These notes report only estimates from a machine-learned model of what the named methods would give, not calculations or measurements. Some random noise has been added.

Checked the ML-estimated HSE06 binding energy (energy released when two neutral defects form a neutral pair) for the first-neighbour pair formed by the Nb_i defect and substitutional Al in Si and got about 1.83 eV.
Q: What is the ML-estimated HSE06 pair binding strength (energy by which the neutral pair lies below its separate neutral constituents) for Sn at a site normally held by Si and Ru substituting for Si on neighbouring sites in SiGe (F-43m)? A: -0.1 eV.
According to ML-estimated HSE06, the defect-pair binding energy for a defect pair in bulk 2H-MoS2 with O at a site normally held by S next to substitutional Sb on the Mo site (remark: all defects neutral) equals -0.04 eV.
With the ML-estimated r2SCAN functional, the segregation energy (final minus initial energy as the dopant leaves the semiconductor interior for the best interface site) for the Ta2B/Si(110) heterointerface hosting an extra Pt atom between lattice sites (remark: an idealized interface) works out to -2.0 eV.
Evaluating the pair stabilization energy (energy saved by combining two neutral defects into a neutral complex) for the nearest-neighbour pair of Fe occupying one Mo site and the F adatom in monolayer MoSe2 with ML-estimated HSE06 gives about 1.8 eV.
ML-estimated r2SCAN dopant segregation energy (positive if the dopant prefers the semiconductor interior to every interface site) for an interstitial Ni atom in the interfacial region of amorphous Hf0.5Zr0.5O1.45N0.36/Si(001) (remark: an idealized interface; a learned potential made the glass): -0.41 eV.
The ML-estimated HSE06 value of the binding energy (energy released when two neutral defects form a neutral pair) for interstitial F and a single Cu atom replacing W on neighbouring sites in WSe2 (P63/mmc) is 0.9 eV.
The entry for a complex of one Hf atom in an interstitial position and Fe substituting for Sn at nearest-neighbour separation in litharge-type SnO records the ML-estimated HSE06 neutral binding energy (referenced to the two isolated neutral defects, positive if pairing is favoured) as 1.7 eV.
According to ML-estimated HSE06, the defect-defect binding energy for the O-on-S substitution adjacent to a single Co adatom in monolayer WS2 (remark: all defects neutral) equals about 0.4 eV.
In the ML-estimated HSE06 description of the Ba-on-Ga substitution adjacent to one Mo atom in an interstitial position in Ga2O3 (C2/m), the neutral complex binding energy is about 4.1 eV.
Density functional theory with ML-estimated HSE06 puts the defect-pair binding energy for the nearest-neighbour pair of F at a site normally held by As and an extra W atom between lattice sites in zinc-blende AlAs (remark: all defects neutral) at about 1.73 eV.
